Surrogate-model predictions

Q: What does ML-estimated HSE06 hybrid DFT give for Ga on Zn's site next to W on Zn's site in InGaZnO4 [P2/m] (an ordered alloy)?
A: The pairing energy (positive if bound) for (Ga_Zn–W_Zn)⁴⁺ formed from Ga_Zn⁺ + W_Zn³⁺ is -0.97 eV.